Machine-learning estimates, not calculations

The C_Hf-K_Hf pair in monoclinic HfO2 was studied in estimated HSE06, where its binding energy (Fermi level at the host's own trapped hole's level) equals 1.07 eV.